Estimated by a model fitted to DFT

Calculations on P6/mmm YGa<sub>2</sub>(11-20) on top of Cmcm zirconium disilicide (010) with estimated r²SCAN+rVV10 yield a separation work of 2.84 J/m2.

With estimated r²SCAN+rVV10, we obtain for R-3m Y2C(0001) on Pm-3m ErMg(110) a separation work of 1.91 J/m2.

With estimated r²SCAN+rVV10, we obtain for Pm-3m LaPb3(100) on P42/mmc PtS(001) (remark: this method failed a lab check: work of separation) a separation work of 1.55 J/m2.

Calculations on P63/mmc Mg(10-11) on F-43m NbRuSb(110) with estimated r²SCAN+rVV10 (remark: this method failed a lab check: work of separation) yield a separation work of 2.06 J/m2.

With estimated r²SCAN+rVV10, we obtain for C2/m Gd<sub>3</sub>BiO<sub>3</sub>(100) on top of P-4m2 AlInP<sub>2</sub>(100) [zincblende (110)] a separation work of 1.5 J/m2.

Calculations on P6<sub>3</sub>/mmc zirconium(0001) on top of Fd-3m YPt<sub>2</sub>(100) with estimated r²SCAN+rVV10 yield a separation work of 3.83 J/m2.

With estimated r²SCAN+rVV10, we obtain for Pm-3m BaNbO<sub>3</sub>(110) on top of Pnnm iron diselenide (101) (remark: this method failed a lab check: work of separation) a separation work of 1.2 J/m2.

With estimated r²SCAN+rVV10, we obtain for Fd-3m MgRh<sub>2</sub>O<sub>4</sub>(100) on top of Fm-3m magnesium oxide (100) a separation work of 1.55 J/m2.

Calculations on Immm V<sub>3</sub>B<sub>4</sub>(001) on top of I4<sub>1</sub>/amd tungsten monoboride (112) with estimated r²SCAN+rVV10 yield a separation work of 5.46 J/m2.

Calculations on P-3m1 platinum diselenide (0001) on top of Pm-3m YPt<sub>3</sub>(111) with estimated r²SCAN+rVV10 yield a separation work of 1.51 J/m2.

Calculations on Fd-3m NdPt<sub>2</sub>(111) on top of P6<sub>3</sub>/mmc lithium peroxide (0001) with estimated r²SCAN+rVV10 (remark: this method failed a lab check: work of separation) yield a separation work of 4.17 J/m2.

Calculations on P-3m1 CaCd<sub>2</sub>P<sub>2</sub>(10-11) on top of R-3c alumina(11-23) with estimated r²SCAN+rVV10 yield a separation work of 1.28 J/m2.

With estimated r²SCAN+rVV10, we obtain for Pnma lanthanum lutetium oxide (001) on top of F-43m indium arsenide (110) a separation work of 1.28 J/m2.

Calculations on Im-3m tungsten(100) on top of Pnma beryllium aluminate (010) with estimated r²SCAN+rVV10 (remark: this method failed a lab check: work of separation) yield a separation work of 1.99 J/m2.

With estimated r²SCAN+rVV10, we obtain for Fm-3m Pb(110) on Cmc21 Ag2GeS3(100) (remark: this method failed a lab check: work of separation) a separation work of 0.51 J/m2.

Calculations on Pnma antimony selenide (100) on top of Pa-3 platinum diphosphide (100) with estimated r²SCAN+rVV10 yield a separation work of 0.7 J/m2.